BiBF4 in Cc; ML-r2SCAN; B/G: 2.07
ScTa3Co2 in Fmm2; ML-r2SCAN; B/G: 3.63
Sn4Rh2Ca3 in C2/m; ML-r2SCAN; B/G: 2.27
Mo2Sb2O11 in P-1; ML-r2SCAN; B/G: 1.234
Bi4O4S3 in Amm2; ML-r2SCAN; B/G: 2.46
Ba2Cr2O5 in Cm; ML-r2SCAN+U; B/G: 2.15
CaInSiBi in Pmmn; ML-r2SCAN+rVV10; B/G: 2.01
NaCa7Sb2O2 in I4/mmm; ML-r2SCAN+rVV10; B/G: 1.44
MgTaAsO6 in P-31c; ML-r2SCAN; B/G: 1.92
Bi2SnSr in Cmcm; ML-r2SCAN+rVV10; B/G: 4.07
K2Zn3SnP4 in C222; ML-r2SCAN+rVV10; B/G: 1.66
ZnRuTi in R3; ML-r2SCAN; B/G: 2.56
Sn2Ca in R-3m; ML-r2SCAN; B/G: 1.51
PtSn2Se in Cmcm; ML-r2SCAN; B/G: 2.67
Co2Ti2Mg in P4/mbm; ML-r2SCAN; B/G: 2.74
NiMg5Sb in Cmcm; ML-r2SCAN; B/G: 1.99